A fitted model's guesses for materials that may not exist

We ran ML-DFT-r2SCAN on intermetallic Re$_2$FeCo$_3$ (Pma2, no. 28) and found that its average speed of sound is 3.24 km s⁻¹. We ran ML-DFT-r2SCAN on La$_7$Ta$_3$S$_4$O$_{30}$ (P-1, no. 2) and found that its average speed of sound is 2.94 km s⁻¹. When Zr$_{10}$Si$_2$B (P4/mcc, no. 124) is calculated with ML-DFT-r2SCAN, the average speed of sound is 3.28 km s⁻¹. We ran ML-DFT-r2SCAN on TaRh3 (P63/mmc) and found that its average speed of sound is 3.58 km s⁻¹.